formula & symmetry & case & functional & result \\
\hline
BeCu$_2$O$_2$ & #139 & (112) surface, from the bulk band edges & ML-HSE06 & ionisation energy 5.7 eV \\
TaLaC$_2$ & #166 & (10$\bar{1}$4) surface & ML-r²SCAN & fluorine adsorption energy calculated with the r²SCAN functional -1.6 eV \\